{"compound": "Np₁₂Fe₇Sb₁₈Ru₁₄", "space_group": "Im-3m", "method": "ML-r²SCAN", "Drude plasma frequency calculated with r2SCAN [eV]": 1.62}